{"compound": "(100)-oriented Rb6Tl9I2Br3Cl10 surface", "space_group": "P-1, No. 2", "method": "ML-r2SCAN+rVV10", "ionization potential (IP) [eV]": 5.68}
{"compound": "(010)-oriented Cs4OCl2 surface", "space_group": "Cmmm, No. 65", "method": "ML-r²SCAN", "ionization potential (IP) [eV]": 2.47}